CuAl(CrO4)2Cl·14H2O (space group P-1)
functional: ML-r2SCAN+rVV10
mean electron effective mass: 31 m_e

BiSn2O2(PO4) (space group Pnma, #62)
functional: ML-r2SCAN+U
mean electron effective mass: 0.9 m_e

RaAl2O4 (space group P6122)
functional: ML-r²SCAN
mean electron effective mass: 0.4 m_e

TbIn2O4Br (space group P4/mmm)
functional: ML-r²SCAN
mean electron effective mass: 0.3 m_e

Rb2TeS3 (space group Pban)
functional: ML-r2SCAN+rVV10
mean electron effective mass: 1.4 m_e

K2Mg(C2O4)2 (space group Pnma)
functional: ML-r²SCAN
mean electron effective mass: 6 m_e

AgBi(CO3)2 (space group R3m, #160)
functional: ML-r²SCAN
mean electron effective mass: 1.0 m_e

C6Br2F4 (space group P2_1/c, #14)
functional: ML-r2SCAN+rVV10
mean electron effective mass: 2.7 m_e

Fe3Ni2SnF12 (space group P2_1/c, #14)
functional: ML-r2SCAN+U
mean electron effective mass: 4 m_e

CaMg2MnS4 (space group I4/mmm, #139)
functional: ML-r2SCAN+rVV10
mean electron effective mass: 0.7 m_e

Pb2BiSbO6 (space group Cmc2_1, #36)
functional: ML-r²SCAN
mean electron effective mass: 0.7 m_e

Sr2HfMoO6 (space group P21/c)
functional: ML-r2SCAN+U
mean electron effective mass: 1.1 m_e

Pb2Br3Cl (space group R-3m, #166)
functional: ML-r2SCAN+rVV10
mean electron effective mass: 0.5 m_e

ZrSnSi2Se6 (space group R3)
functional: ML-r²SCAN
mean electron effective mass: 2.3 m_e

Ba3FeSc2O8 (space group C2/m, #12)
functional: ML-r²SCAN
mean electron effective mass: 4 m_e

Gd2OBr3 (space group C2/m, #12)
functional: ML-r2SCAN+rVV10
mean electron effective mass: 8 m_e

Ag2TcBr6 (space group P-31m, #162)
functional: ML-r²SCAN
mean electron effective mass: 4 m_e

CsNa(BH4)2 (space group R-3m)
functional: ML-r²SCAN
mean electron effective mass: 0.7 m_e

Tl2PbO4 (space group Fd-3m, #227)
functional: ML-r²SCAN
mean electron effective mass: 1.0 m_e

AuTaS3 (space group Pnma)
functional: ML-r²SCAN
mean electron effective mass: 0.9 m_e

Al3Cd2Fe4BO14 (space group R32, #155)
functional: ML-r2SCAN+U
mean electron effective mass: 17 m_e

Sr3CaP2S (space group Immm, #71)
functional: ML-r2SCAN+rVV10
mean electron effective mass: 0.4 m_e

Cs3LaSb2O6 (space group P-3m1)
functional: ML-r2SCAN+rVV10
mean electron effective mass: 1.2 m_e

Fr4ThMo4O16 (space group C2/c, #15)
functional: ML-r²SCAN
mean electron effective mass: 7 m_e